Task: estimate the ML-r2SCAN meta-GGA result for Hf3AgB4Bi2(10-12) surface in P-6m2.
Answer: electron work function 4.00 eV

Q: What does an ML model of a dielectric-dependent hybrid + spin-orbit coupling give for the interface of β-(Al0.625Ga0.375)2O3 with β-AlScO3 on a (010) β-Al0.25Ga1.75O3 substrate (remark: this method failed a lab check)?
A: The CBO (β-AlScO3 − β-Al1.25Ga0.75O3) is 0.53 eV.

Q: What does ML-HSE06 hybrid DFT give for a native O interstitial (O_{i}) in Sr7Pd(BO3)6 in R-3 (remark: further charges may be stable)?
A: The (0/-) CTL above the VBM is 2.09 eV.

Task: estimate the ML-r2SCAN meta-GGA result for Sr3ZrO5 in Pnma.
Answer: estimated electronic band gap 4.00 eV

Task: estimate the ML-r2SCAN meta-GGA result for KAu6F12 in R-3.
Answer: modulus of rigidity (G) 8.8 GPa

Task: estimate the ML-r2SCAN meta-GGA result for AlIr(OH)6 in P21.
Answer: electron effective mass m* 1.56 m_e

Q: What does ML-r2SCAN+rVV10 give for rhombohedral Al2O3(0001)/hexagonal CuAlO2(11-20) (remark: this method failed a lab check)?
A: The interface separation energy is 1.77 J/m².

Q: What does ML-r2SCAN meta-GGA give for MgTi(AsO4)2 in C2/m?
A: The hole effective mass mh* is 2.48 m_e.

Task: estimate the ML-HSE06 hybrid DFT result for Ca2AsSbO6 in C2/m.
Answer: electronic dielectric constant 4.41

Task: estimate the ML-r2SCAN with HSE06 band edges result for the F vacancy (V_{F}) in Sr2InO3F in P4/nmm (remark: further charges may be stable).
Answer: (+/0) CTL above the VBM 2.81 eV

Q: What does ML-r2SCAN and r2SCAN+rVV10 give for Na3Tl3VCl8 in R-3m?
A: The εs is 9.9.

Task: estimate the ML-r2SCAN+rVV10 with HSE06 band edges result for Pmn21 Ag3PSe4(010) on Fdd2 Ag2O3(010).
Answer: VBO (Ag3PSe4 − Ag2O3) 1.07 eV

Q: What does ML-HSE06 hybrid DFT give for amorphous Al68As26Sr6 oxynitride with 8% N (remark: a learned potential made the glass)?
A: The estimated Eg (with band tails) is 4.34 eV.

Q: What does ML-r2SCAN meta-GGA give for YPt3 on CdS(10-10)?
A: The γ_int is 0.16 J/m².

Task: estimate the ML-r2SCAN+U result for Mo6W2O15F in Cm.
Answer: estimated electronic band gap 1.21 eV

Task: estimate the ML-HSE06 hybrid DFT result for the (201) surface of CsNH2SO3 in P21/c (from the bulk band edges).
Answer: IP 7.54 eV

Q: What does ML-r2SCAN meta-GGA give for a neutral O vacancy in C14H13N5O5 in P-1 (O-rich)?
A: The formation energy E_f is 1.18 eV.

Task: estimate the ML-r2SCAN with HSE06 band edges result for the Pt2Si/GaN(0001) interface (remark: this method failed a lab check).
Answer: ΦBn 0.98 eV

Q: What does ML-r2SCAN+rVV10 with HSE06 band edges give for Im-3m Ta(110) on F-43m CdSe(110) (remark: this method failed a lab check)?
A: The ΦBn is -0.44 eV.

Q: What does ML-r2SCAN+rVV10 with HSE06 band edges give for the SrNb2O6(101)/c-BN(110) interface?
A: The VBO (SrNb2O6 − BN) is -1.62 eV.

Task: estimate the ML-HSE06 hybrid DFT result for Li3SbO3 in I-43m.
Answer: electronic dielectric constant 3.43

Task: estimate the ML-r2SCAN meta-GGA result for amorphous SiO2/HfO2 with an oxide layer of 75% Mo and 25% Gd (remark: a learned potential made the glass; this method failed a lab check; the HfO2 is largely crystalline).
Answer: Vth change -0.271 V

Task: estimate the ML-r2SCAN+rVV10 result for CaLaO2I in P21/m.
Answer: formation enthalpy -3.14 eV per atom

Task: estimate the ML-r2SCAN+rVV10 result for amorphous Sb74Ga26 oxide (remark: a learned potential made the glass).
Answer: mass density (ρ) 5.71 g/cm^3